Calculated results with some random noise added

{"formula": "4H-silicon carbide", "case": "vanadium on the Si site paired with Cl on the C site", "xc": "approximate HSE", "binding energy (positive if they attract) (Cl_C(0) + vanadium_Si(-1) → Cl_C–vanadium_Si(-1)) [eV]": 1.2}
{"formula": "diamond", "case": "first-neighbour pair formed by the N-on-C substitution and the O-on-C substitution", "xc": "approximate HSE06", "neutral-state association energy [eV]": 4.3}
{"formula": "monoclinic HfO2", "sg": "P21/c", "case": "empty Hf lattice site as a nearest neighbour of Si occupying one Hf site", "xc": "approximate HSE06", "remark": "Si_Hf–v_Hf(-4) may not be converged; Si_Hf–v_Hf can rearrange into a lower defect; v_Hf(-4) may not be converged", "binding energy of the complex formed via Si_Hf(0) + v_Hf(-4) → Si_Hf–v_Hf(-4) [eV]": 1.8}
{"formula": "diamond cubic Si", "case": "N on Si's site next to a vacancy of Si", "xc": "approximate HSE06", "binding energy of the pair in charge state -1 [eV]": 2.41}
{"formula": "Hf0.5Zr0.5O2 in hafnia's polar orthorhombic form, with Hf and Zr in alternate (001) planes", "case": "N occupying one O site immediately neighbouring F at a site normally held by O", "xc": "approximate HSE06", "transition level above valence band (+2/0) [eV]": 1.43}
{"formula": "β-Si3N4", "case": "C on N's site next to interstitial O", "xc": "approximate HSE06", "remark": "the host may rearrange around C_N–O_i(-3); the host may rearrange around O_i(-2)", "charge-conserving binding energy for C_N(-1) + O_i(-2) → C_N–O_i(-3) [eV]": -1.01}
{"formula": "wurtzite AlN", "sg": "P63mc", "case": "one Si atom in place of a host Al atom next to a vacant N site", "xc": "approximate HSE06", "remark": "Si_Al–v_N(-4) may not be converged", "fixed-charge binding energy for Si_Al(-1) + v_N(-2) + e⁻ → Si_Al–v_N(-4) [eV]": 2.42}
{"formula": "A-La2O3", "case": "V_O vacancy", "xc": "approximate HSE06", "+2/+1 level below the conduction band minimum [eV]": 1.92}
{"formula": "2H-MoS2", "sg": "P63/mmc", "case": "F on S's site next to P on S's site", "xc": "approximate HSE06", "remark": "F_S–P_S(-2) has its parts in two layers; at or just beyond a band edge in HSE06", "position of the -1/-2 level above the VBM [eV]": 1.55}
{"formula": "bulk hexagonal BN", "case": "Mg_B substitutional defect and one C atom in place of a host B atom on neighbouring sites", "xc": "approximate HSE06", "remark": "C_B–Mg_B(-2) has rearranged away from the named sites", "0/-2 charge-state transition energy above the VBM [eV]": 4.57}
{"formula": "α-quartz SiO2", "sg": "P3221", "case": "N_O-V_O pair", "xc": "approximate HSE06", "remark": "N_O–v_O(+1) has rearranged away from the named sites; N_O–v_O(0) has rearranged away from the named sites", "position of the +1/0 level above the VBM [eV]": 3.17}
{"formula": "zinc-blende GaAs", "case": "substitutional Ga on the As sublattice paired with Ga substituting for As", "xc": "approximate HSE06", "energy of the -1/-2 transition below the conduction band bottom [eV]": 0.59}
{"formula": "bixbyite In2O3", "case": "nearest-neighbor pair of zinc on the indium site and hafnium on the indium site", "xc": "approximate HSE06", "+1/0 level below the conduction band minimum [eV]": 2.2}
{"formula": "orthorhombic NiSi", "case": "interstitially diffusing O", "xc": "approximate r2SCAN", "hopping barrier for long-range diffusion (along [0 1 0]) [eV]": 0.41}
{"formula": "rhombohedral LaAlO3", "sg": "R-3c", "case": "Hf on Al's site next to a vacancy of La", "xc": "approximate HSE06", "remark": "the host may rearrange around Hf_Al–v_La(0)", "0/-1 ionization level above the VBM [eV]": 0.7}
{"formula": "α-Al2O3", "sg": "R-3c", "case": "Zn occupying one Al site directly beside a single Mg atom replacing Al", "xc": "approximate HSE06", "-1/-2 transition level relative to the CBM (downward) [eV]": 6.59}
{"formula": "zinc-blende AlAs", "case": "C_As substitutional defect with one C atom in place of a host As atom as its nearest neighbour", "xc": "approximate HSE06", "binding energy at E_F = mid-gap [eV]": -0.49}
{"formula": "InGaZnO4", "sg": "P2/m", "case": "nearest-neighbour pair of an interstitial O atom and the Hf-on-In substitution, an ordered alloy", "xc": "approximate HSE06", "defect-pair binding energy for Hf_In(+1) + O_i(0) → Hf_In–O_i(+1) [eV]": 0.2}
{"formula": "SnO2", "sg": "P42/mnm", "case": "migration of interstitial magnesium, rutile, charge +2", "xc": "approximate r2SCAN", "migration barrier (along [0 0 1]) [eV]": 0.04}
{"formula": "orthorhombic Si2N2O", "case": "Al on Si's site next to C on N's site", "xc": "approximate HSE06", "remark": "the host may rearrange around Al_Si–C_N(+2)", "location of ε(+2/0) above the valence band edge [eV]": 1.12}
{"formula": "wurtzite GaN", "case": "Si_Ga-V_Ga complex", "xc": "approximate HSE06", "binding energy when E_F lies at mid-gap [eV]": 1.31}
{"formula": "β-Ga2O3", "case": "F_O-H_i pair", "xc": "approximate HSE06", "binding energy (positive if they attract) (between neutral defects) [eV]": 0.1}
{"formula": "zinc-blende BAs", "case": "C on the As site next to a vacancy on the As site", "xc": "approximate HSE06", "remark": "C_As–v_As(0) can rearrange into a lower defect; C_As–v_As(-1) can rearrange into a lower defect", "transition level for 0/-1 relative to the VBM [eV]": 0.86}
{"formula": "Y2O3", "case": "S on the O site paired with a O vacancy in the 0 charge state, bixbyite", "xc": "approximate r2SCAN", "remark": "At the highest saddle the closed shell isn't the lowest electronic state", "migration energy (in all three dimensions) [eV]": 2.23}
{"formula": "HfSiO4", "sg": "I41/amd", "case": "nearest-neighbor pair of P on the Si site and a P_Si substitution", "xc": "approximate HSE06", "remark": "some electrons of P_Si–P_Si(-4) may be the host's own; P_Si–P_Si(-4) may not be converged; some electrons of P_Si(-3) may be the host's own", "binding energy (positive if they attract) (P_Si(-3) + P_Si(-1) → P_Si–P_Si(-4)) [eV]": -0.52}
{"formula": "rock-salt TiN", "case": "P_N with a neighbouring V_N", "xc": "approximate r2SCAN", "migration barrier (in all three dimensions) [eV]": 3.1}
{"formula": "hcp Ti", "case": "Cr substituting Ti and migrating via a Ti vacancy", "xc": "approximate r2SCAN", "diffusion barrier (within the (0 0 1) plane) [eV]": 0.61}